Rough figures, taken from calculations and perturbed at random.

The approximate r²SCAN functional places the site energy w.r.t. the main interface site (substituting for N, 4th GaN atomic layer) for C substituting for N at the Al<sub>0.25</sub>Ga<sub>0.75</sub>N/GaN(0001) heterointerface (2.85×10¹⁴ per cm²) at 0.00 eV.
Entry for N substituting for P at the In<sub>0.5</sub>Al<sub>0.5</sub>P/In<sub>0.5</sub>Ga<sub>0.5</sub>P(001) heterointerface (1.55×10¹⁴ per cm²): approximate r²SCAN ΔE (substituting for P in bulk In<sub>0.5</sub>Ga<sub>0.5</sub>P, relative to the main interface site) = about 0.6 eV.
Based on approximate r²SCAN, the energy with respect to the main interfacial site when replacing Si in the silicon interior for tellurium occupying germanium or silicon sites at the interface of silicon grown on (001)-oriented Si<sub>0.75</sub>Ge<sub>0.25</sub> (1.66×10¹⁴ per cm²) (remark: the alloy is an ordered stand-in) is estimated at about 0.00 eV.
[approximate r²SCAN] The ΔE (substituting for Ga in bulk GaAs, relative to the main interface site) for Al- or Ga-site In at the Al<sub>0.25</sub>Ga<sub>0.75</sub>As-on-GaAs(001) interface (1.56×10¹⁴ per cm²) is about 0.1 eV.
This section concerns substitutional Be on Ge or Si sites at the Ge/Si(001) interface (1.69×10¹⁴ per cm²), whose E<sub>rel</sub> (substitutional, Si atomic layer 3, main interface site = 0) in approximate r²SCAN is about 0.83 eV.
Applied to Te substituting for As at the Al<sub>0.5</sub>Ga<sub>0.5</sub>As/GaAs(001) heterointerface (1.56×10¹⁴ per cm²), approximate HSE gives the ΔE (substituting for As in bulk GaAs, relative to the main interface site) as about 0.0 eV.
When an interfacial Ge impurity occupying the Al, Ga or In site in the In<sub>0.5</sub>Al<sub>0.5</sub>As-on-In<sub>0.5</sub>Ga<sub>0.5</sub>As(001) heterostructure (1.44×10¹⁴ per cm²) is treated with approximate r²SCAN, the site energy w.r.t. the main interface site (substituting for In, 4th In<sub>0.5</sub>Ga<sub>0.5</sub>As atomic layer) is about -0.04 eV.
